Co4Ir5 (I4/mmm, tetragonal) / ML-r²SCAN / A^U: 0.6
Ta3Cr2Ag4 (P-3m1, trigonal) / ML-r²SCAN / ρλ product along the best axis: 18 ×10⁻¹⁶ Ω m²
RbAuSe3 (C2/c, monoclinic) / ML-r2SCAN+rVV10 / E_coh: 3.1 eV atom⁻¹
Pb2Pd(PO4)2 (C2/m, monoclinic) / ML-r2SCAN shifted to the HSE06 gap / long-wavelength refractive-index anisotropy: 0.09
Mg5Ag18Pd10Pt12 (Pbam, orthorhombic) / ML-r²SCAN / crystal density: 13 g/cm3
SrTi5O11 (Pnma, orthorhombic) / ML-r²SCAN / DOS effective mass m*_DOS (holes): 8 m_0
Li3Pa4Fe3P2O21 (P2_1, monoclinic), at 300 K / ML-r2SCAN+U / percent of lattice heat conduction due to interband phonon tunneling: 22
Ti2IrAg (P4/mmm, tetragonal) / ML-r²SCAN / R(550 nm): 47 %
FrZnO3 (C2/m, monoclinic) / ML-r2SCAN+rVV10 / tensile modulus: 39 GPa
Zn2In2Ga3 (C2/m, monoclinic) / ML-r²SCAN / elastic stiffness C12: 48 GPa
Ni4Sn (P-1, triclinic) / ML-r²SCAN / elastic stiffness C66: 79 GPa
CuTaO2 (P6_3/mmc, hexagonal) / ML-r²SCAN / formation enthalpy with spin-orbit coupling: -2.0 eV atom⁻¹
Rb14Cd2O9 (P-3, trigonal), at 300 K / ML-r²SCAN / lattice thermal conductivity at a grain size of 100 nm: 0.7 W m⁻¹ K⁻¹
HgSr2Y6O12 (P-3m1, trigonal) / ML-r²SCAN / net magnetization: 0.00 Bohr magnetons per atom
NiHf2O6 (P2_12_12_1, orthorhombic) / ML-r2SCAN+U / largest frequency gap in the phonon band structure: 23 cm⁻¹
Ca4GaSi8Pd7 (P2/m, monoclinic) / ML-r²SCAN / sound velocity vT (shear mode): 2.6 km s⁻¹